# Estimates from a network trained on simulations for possibly hypothetical materials

When substitutional nickel on the mercury site (Ni_Hg) in monoclinic Hg3Ga2S6 (space group C2) is calculated with ML-DFT-HSE06 (remark: further charges may be stable), the charge-state transition level (+1/0) referenced to the VBM is 0.1 eV. When phosphorus on the sodium site (P_Na) in cubic NaLi2P (space group Fm-3m) is calculated with ML-DD-RSH-CAM (remark: further charges may be stable), the charge-state transition level (+1/0) referenced to the VBM is 0.9 eV. When Tb on Hg's site in MgHgSi2P4 (space group I-4) is calculated with ML-r²SCAN with HSE06 band edges (remark: further charges may be stable; 4f levels left out), the charge-state transition level (+1/0) referenced to the VBM is 2.0 eV. When sulfur on the germanium site (S_Ge) in orthorhombic Ag2GeS3 (space group Cmc2_1) is calculated with ML-r²SCAN+rVV10 with HSE06 band edges (remark: further charges may be stable), the charge-state transition level (+1/0) referenced to the VBM is 0.3 eV.